cubic boron phosphide (100)/tetragonal Sr₂ZnN₂(001) interface by ML-r2SCAN+rVV10 → shortest film–substrate distance 1.47 angstrom
β-NaN₃(011̄2)/γ′-Cu₃Al(100) interface by ML-r2SCAN+rVV10 → shortest film–substrate distance 2.04 angstrom
cubic rubidium oxide (110)/cubic boron phosphide (100) interface by ML-r2SCAN+rVV10 → shortest film–substrate distance 1.36 angstrom
Fm-3m TaN(100) on I4/mcm TlSe(110) by ML-r2SCAN+rVV10 → shortest film–substrate distance 2.61 angstrom
P-4m2 AlGaAs2(001) [zincblende (100)] on P63/mmc Tc(0001) by ML-r2SCAN+rVV10 → shortest film–substrate distance 2.45 angstrom
orthorhombic dimolybdenum carbide (101)/tetragonal InGaSb₂(100) [zincblende (110)] interface by ML-r2SCAN+rVV10 → shortest film–substrate distance 2.35 angstrom
orthorhombic HfGeTe₄(010)/cubic barium zirconate (110) interface by ML-r2SCAN+rVV10 → shortest film–substrate distance 2.76 angstrom
perovskite yttrium chromite (110)/trigonal SrMg₂Sb₂(0001) interface, fit 2 by ML-r2SCAN+rVV10 → shortest film–substrate distance 1.93 angstrom
Fd-3m NdMg2(110) on P42/mnm SnO2(100), fit 2 by ML-r2SCAN+rVV10 → shortest film–substrate distance 1.89 angstrom
silicon carbide (111)B [F4̄3m]/SiSbSe(001) [Pnna] interface by ML-r2SCAN+rVV10 → shortest film–substrate distance 1.99 angstrom
P-6m2 TaN(10-10) on C2/m As2Te3(001) by ML-r2SCAN+rVV10 → shortest film–substrate distance 2.51 angstrom
cubic barium oxide (100)/orthorhombic magnesium germanium nitride (010) interface by ML-r2SCAN+rVV10 → shortest film–substrate distance 1.89 angstrom
bcc tungsten(110)/cubic lead titanate (100) interface by ML-r2SCAN+rVV10 → shortest film–substrate distance 2.04 angstrom
monoclinic tantalum oxynitride (100)/cubic antiperovskite Ca₃PN(100) interface by ML-r2SCAN+rVV10 → shortest film–substrate distance 1.93 angstrom
tetragonal CoPt(101)/fcc copper(111) interface, fit 2 by ML-r2SCAN+rVV10 → shortest film–substrate distance 2.47 angstrom
ferroelectric orthorhombic hafnium oxide (100)/monoclinic titanium trisulfide (001) interface by ML-r2SCAN+rVV10 → shortest film–substrate distance 2.98 angstrom
Fddd RuGa2(010) on F-43m ZnTe(110) by ML-r2SCAN+rVV10 → shortest film–substrate distance 2.50 angstrom
hexagonal thulium(0001)/γ-Bi₂MoO₆(100) interface by ML-r2SCAN+rVV10 → shortest film–substrate distance 2.06 angstrom
CrB-type nickel monoboride (010)/palmierite-type Ba₃P₂O₈(0001) interface by ML-r2SCAN+rVV10 → shortest film–substrate distance 3.02 angstrom
orthorhombic nickel monosilicide (111)/thortveitite-type indium disilicate (110) interface by ML-r2SCAN+rVV10 → shortest film–substrate distance 1.70 angstrom
P42/mnm TaO2(100) on P-3m1 Co2AlSi2(0001) by ML-r2SCAN+rVV10 → shortest film–substrate distance 1.72 angstrom
tetragonal niobium arsenide (001)/orthorhombic dinickel germanide (100) interface, fit 3 by ML-r2SCAN+rVV10 → shortest film–substrate distance 2.39 angstrom
tetragonal zinc fluoride (100)/chalcopyrite magnesium germanium phosphide (110) interface by ML-r2SCAN+rVV10 → shortest film–substrate distance 1.79 angstrom
cubic lead sulfide (100)/hexagonal BaAgP(101̄0) interface by ML-r2SCAN+rVV10 → shortest film–substrate distance 2.50 angstrom